Estimates for ideal, clean interfaces

Compound & Functional & Remark & Work of separation [J m-2] \\
\hline
film of hexagonal HfB2(11-20) on cubic RuAl(110) & ML-r2SCAN+rVV10 & - & 4.81 \\
P4/nmm BiOI(001) on F-43m TmNiSb(100) & ML-r2SCAN+rVV10 & - & 0.76 \\
film of hexagonal Nb3Se4(10-10) on tetragonal Sr2ZnN2(110) & ML-r2SCAN+rVV10 & this method failed a lab check: work of separation & 1.61 \\
film of monoclinic BaBiO3(111) on cubic Cu2O(110) & ML-r2SCAN+rVV10 & - & 1.53 \\